crystal & symmetry & method & efficiency of an ideal solar cell 0.5 μm thick by direct absorption [%] \\
\hline
CsAgTiF6 & P312 & ML-r2SCAN shifted to the HSE06 gap & 0.1 \\